Estimates, from a fitted model

# ML-estimated bandgap [eV]; ML-estimated total thermal conductivity [W/(m K)]
SrHgCrS4: 1.75 0.77
Ce0.2Dy0.8VO4: 3.34 6.1
ZnYbKS3 (Cmcm): 2.43 1.81
Tl1.95Na0.05Se: 0.66 0.53
LuAsS4: 2.39 2.32
Sb3Te2WBrO11: 2.97 1.24
AgPt2S3: 0.92 3.50
InErSr2Te5: 1.40 0.69